ML estimates for real and hypothetical materials.

ML-r2SCAN+rVV10 with HSE06 band edges gives the rhombohedral PtTe(0001)/cubic Cu3TaS4(100) contact (remark: this method failed a lab check) an n-type SBH of 1.9 eV.
ML-r2SCAN+rVV10 with HSE06 band edges predicts that the cubic Ag(111)/orthorhombic YAlO3(100) contact (remark: this method failed a lab check) has an n-type SBH of 3.2 eV.
ML-r2SCAN+rVV10 with HSE06 band edges predicts that R-3m Bi(01-12) on Fm-3m MgO(100) (remark: this method failed a lab check) has an n-type SBH of 4.1 eV.
ML-r2SCAN+rVV10 with HSE06 band edges gives the cubic Ir(100)/orthorhombic GeSe(001) contact (remark: this method failed a lab check) an n-type SBH of 0.8 eV.
ML-r2SCAN+rVV10 with HSE06 band edges predicts that the cubic Na(110)/tetragonal Nd2O2Te(103) contact (remark: this method failed a lab check; 4f levels left out) has an n-type SBH of 0.4 eV.
ML-r2SCAN+rVV10 with HSE06 band edges gives the cubic Ag(100)/trigonal MgAl2C2(0001) contact (remark: this method failed a lab check) an n-type SBH of 1.7 eV.
ML-r2SCAN+rVV10 with HSE06 band edges gives the rhombohedral NiS(11-20)/cubic AlSb(100) contact, coincidence cell 4 (remark: this method failed a lab check) an n-type SBH of 1.2 eV.
ML-r2SCAN+rVV10 with HSE06 band edges predicts that the hexagonal AlB2(0001)/cubic BeTe(111)A contact, coincidence cell 4 (remark: this method failed a lab check) has an n-type SBH of 1.6 eV.
ML-r2SCAN+rVV10 with HSE06 band edges gives the cubic TiN(100)/orthorhombic ScAlN2(100) [wurtzite (11-20)] contact (remark: this method failed a lab check) an n-type SBH of 1.7 eV.
ML-r2SCAN+rVV10 with HSE06 band edges gives the hexagonal Hf(0001)/orthorhombic Ag2GeS3(100) contact (remark: this method failed a lab check) an n-type SBH of 0.6 eV.
ML-r2SCAN+rVV10 with HSE06 band edges predicts that the cubic Al(111)/SiO2(101) (I-42d) contact (remark: this method failed a lab check) has an n-type SBH of 2.8 eV.
ML-r2SCAN+rVV10 with HSE06 band edges gives the cubic V(100)/cubic BN(110) contact (remark: this method failed a lab check) an n-type SBH of 3.1 eV.
ML-r2SCAN+rVV10 with HSE06 band edges predicts that the orthorhombic Ti9Se2(100)/cubic Ca3SnO(110) contact (remark: this method failed a lab check) has an n-type SBH of 0.5 eV.
ML-r2SCAN+rVV10 with HSE06 band edges gives the tetragonal ZrSiS(001)/cubic Cu3TaSe4(100) contact (remark: this method failed a lab check) an n-type SBH of 1.6 eV.
ML-r2SCAN+rVV10 with HSE06 band edges gives the orthorhombic Ru2Si(100)/hexagonal GaN(0001)A contact, coincidence cell 3 (remark: this method failed a lab check) an n-type SBH of 1.2 eV.
ML-r2SCAN+rVV10 with HSE06 band edges predicts that the hexagonal FeSn(0001)/tetragonal CuGaSe2(110) contact (remark: this method failed a lab check) has an n-type SBH of 0.4 eV.
ML-r2SCAN+rVV10 with HSE06 band edges gives the hexagonal Cr2AlC(0001)/rhombohedral LaAlO3(01-12) contact (remark: this method failed a lab check) an n-type SBH of 2.3 eV.
ML-r2SCAN+rVV10 with HSE06 band edges predicts that the monoclinic MoTe2(001)/hexagonal AlN(10-10) contact (remark: this method failed a lab check) has an n-type SBH of 3.6 eV.
ML-r2SCAN+rVV10 with HSE06 band edges gives the cubic Al(100)/cubic Li3Sb(111) contact (remark: this method failed a lab check) an n-type SBH of 0.8 eV.
ML-r2SCAN+rVV10 with HSE06 band edges predicts that the cubic FeCo(110)/orthorhombic BaBr2(100) contact (remark: this method failed a lab check) has an n-type SBH of 1.9 eV.
ML-r2SCAN+rVV10 with HSE06 band edges gives the hexagonal TiB2(0001)/tetragonal ThSiO4(110) contact (remark: this method failed a lab check) an n-type SBH of 1.8 eV.
ML-r2SCAN+rVV10 with HSE06 band edges predicts that the cubic LaPd3(111)/orthorhombic Ca3Ti2O7(100) contact (remark: this method failed a lab check) has an n-type SBH of 0.4 eV.
ML-r2SCAN+rVV10 with HSE06 band edges gives the tetragonal Gd2BiO2(101)/tetragonal AlInAs2(100) [zincblende (110)] contact (remark: this method failed a lab check; 4f levels left out) an n-type SBH of 0.7 eV.
ML-r2SCAN+rVV10 with HSE06 band edges gives the cubic ScPt3(100)/orthorhombic Sr2GeSe4(100) contact, coincidence cell 2 (remark: this method failed a lab check) an n-type SBH of 0.8 eV.
ML-r2SCAN+rVV10 with HSE06 band edges gives the tetragonal HfSiS(001)/orthorhombic KNbO3(100) contact (remark: this method failed a lab check) an n-type SBH of 1.3 eV.
ML-r2SCAN+rVV10 with HSE06 band edges gives the hexagonal MoP(0001)/rhombohedral RhF3(0001) contact, coincidence cell 3 (remark: this method failed a lab check) an n-type SBH of 1.2 eV.
ML-r2SCAN+rVV10 with HSE06 band edges predicts that the cubic LaBi(100)/orthorhombic BiF3(010) contact (remark: this method failed a lab check) has an n-type SBH of 0.9 eV.
ML-r2SCAN+rVV10 with HSE06 band edges gives P42/mnm IrO2(100) on P-43m Cu3VS4(110) (remark: this method failed a lab check) an n-type SBH of 1.1 eV.
ML-r2SCAN+rVV10 with HSE06 band edges predicts that Pm-3m TaIr3(100) on Fm-3m YN(100) (remark: this method failed a lab check) has an n-type SBH of -0.2 eV.
ML-r2SCAN+rVV10 with HSE06 band edges predicts that Pm-3m YMg(111) on I-42d AgInSe2(101) (remark: this method failed a lab check) has an n-type SBH of -0.3 eV.
ML-r2SCAN+rVV10 with HSE06 band edges gives P63/mmc NbSe2(0001) on Cm AlGa3N4(010) [wurtzite (11-20)] (remark: this method failed a lab check) an n-type SBH of 2.7 eV.
ML-r2SCAN+rVV10 with HSE06 band edges gives the orthorhombic NiB(010)/cubic Ca3PN(110) contact (remark: this method failed a lab check) an n-type SBH of 1.6 eV.